Approximate values from a learned model for real and hypothetical materials (not calculations)

the In0.25Al0.75As0.375P0.625/In0.6875Al0.3125P interface grown on AlAs(001) was studied in ML-HSE06 with spin–orbit coupling (remark: this method failed a lab check), where its barrier height for electrons going from In0.25Al0.75As0.375P0.625 to In0.6875Al0.3125P equals 0.2 eV.